A fitted model's guesses for known or invented materials (not first-principles results):

With ML-r²SCAN and r²SCAN+rVV10, we obtain for orthorhombic CdZnBeSe3 (C2221, no. 20) an electronic contribution to the dielectric constant of 6.22.

With ML-r²SCAN+U and HSE06, we obtain for rhombohedral Zn2CrV3O8 (R-3, no. 148) an electronic contribution to the dielectric constant of 4.54.

With ML-HSE06, we obtain for monoclinic MgMn2V4O12 (C2, no. 5) an electronic contribution to the dielectric constant of 4.17.

With ML-r2SCAN, we obtain for YRhSe3 (Pnma) an optical dielectric constant calculated with r2SCAN of 15.8.

Calculations on rhombohedral YSbCl6 (R-3, no. 148) with ML-r2SCAN yield an optical dielectric constant calculated with r2SCAN of 3.60.

Calculations on monoclinic CaYSiO4F (C2/c, no. 15) with ML-r2SCAN yield an optical dielectric constant calculated with r2SCAN of 3.00.

Calculations on Rh11VO18 (Pc) with ML-HSE06, on the structure from r²SCAN yield an electronic contribution to the dielectric constant of 9.1.

Calculations on monoclinic Na5Cu3Li4O12 (C2/m, no. 12) with ML-r²SCANh yield an electronic contribution to the dielectric constant of 4.11.

Calculations on Zn2Mo3O8 (R-3m) with ML-r2SCAN yield an electronic contribution to the dielectric constant of 6.25.

With ML-r²SCAN+U and HSE06, we obtain for GeTaO(SbO4) (P21) an electronic contribution to the dielectric constant of 4.72.

Calculations on orthorhombic Cs2Th2Se5 (Cmce, no. 64) with ML-r²SCAN and r²SCAN+rVV10 yield an electronic contribution to the dielectric constant of 6.52.

With ML-PBE0, we obtain for monoclinic BTiNbO6 (P21/c, no. 14) an electronic contribution to the dielectric constant of 4.78.